Estimates, from a fitted model

For each compound: ML-estimated formation enthalpy per atom [eV/atom]; ML-estimated elastic modulus [GPa]; ML-estimated volume per atom [Å³ per atom]
TaTi₂ (Fd-3m), -0.02 71 17.61
Ge3Sb2, -0.02 78 24.1
Ho₂Li₆Hg₃SO₈, -2.1 98 13.15
RbSrBO₃, -2.8 61 15.76
Cd(HS)₂, -0.39 24.2 18.09
Al₀.₉₃W₀.₀₇S₂, -1.1 38.3 23.2
Li₆SiBi₄O₁₁, -1.9 80 12.83
Pt0.99Ni0.0032Pd0.0768Se2, -0.35 73 20.3